Estimates, from a fitted model

ML-estimated lattice parameter c of I4/mmm SmMoP2 is 14.8 Å at RT.
props['Sr0.8La0.2Ti0.61Fe0.39O3']['ML-estimated shear modulus'] = '100 GPa'